According to ML-r2SCAN, a-SiO$_{2}$/(Ra,Yb)O$_{x}$/a-HfO$_{2}$ (Ra:Yb = 50:50 in the interlayer) (remark: a learned potential made the glass; this method failed a lab check; the HfO2 is largely crystalline) has a Vth change of -0.773 V.

At the ML-HSE06 level, lithium hexatitanate in C2/m shows an ε$_{∞}$ of 4.35.

At the ML-r2SCAN level, YScV$_{2}$O$_{8}$ in I-4m2 shows a static relative permittivity of 17.7.

According to ML-HSE06, an O antisite on the Os site (OOs) in Y$_{5}$Os$_{2}$O$_{12}$ in C2/m (remark: further charges may be stable) has an acceptor ionization energy (0/−1) of 0.90 eV.

According to an ML model of a learned potential, As$_{27}$Ge$_{13}$Se$_{60}$ glass has a dens. of 4.10 g/cc.

At the ML-r2SCAN level, KRbMn2Se4O16 in P-1 (remark: without LO-TO splitting) shows a maximum zone-center phonon frequency (no LO-TO splitting) of 957 cm-1.

At the ML-r2SCAN+rVV10 level, CsNa$_{3}$Cd$_{4}$As$_{4}$ in P4/nmm (remark: without LO-TO splitting) shows a maximum zone-center phonon frequency (no LO-TO splitting) of 202 cm-1.

At the ML-r2SCAN+rVV10 level, CuCs2HBr6 in P2_1/c shows a heat of formation of -1.02 eV atom⁻¹.

At the ML-HSE06 level, Mg on Ga's site in Ga4SnO7 in Pmn21 (remark: further charges may be stable) shows an acceptor ionization energy (0/−1) of 1.00 eV.

According to ML-r2SCAN+rVV10, Rb$_{2}$BaSnTe$_{4}$ in Pmna (for T = 300 K) has a phonon thermal conductivity of the isotopically pure crystal of 0.38 W/mK.

At the ML-r2SCAN+rVV10 with HSE06 band edges level, R-3m NaRhO2(10-14) on I41/amd ScVO4(100) shows a valence band discontinuity ΔE$_{v}$ (positive if higher in the film) of 2.41 eV.

According to ML-r2SCAN+rVV10, I41/amd Sn(100) on I41md TaP(103) (remark: this method failed a lab check) has an interface separation energy of 1.40 J/m2.

According to ML-r2SCAN+U, BaV$_{10}$O$_{15}$ in Cmce has a predicted E$_{g}$ of 0.60 eV.

According to ML-r2SCAN with HSE06 band edges, Y on Sc's site in CuScO2 in R-3m (in the growth that favours it most) (remark: further charges may be stable) has a formation energy (E$_{F}$ = E$_{g}$/2) of 0.34 eV.

At the ML-r2SCAN level, the (0 0 1) surface plane of PdCu$_{3}$Sb in P4/nmm shows a surface energy γ of 0.33 J/m2.

At the ML-r2SCAN level, TiGa$_{3}$ on top of silicon(100) shows a specific interfacial energy of 1.12 J/m2.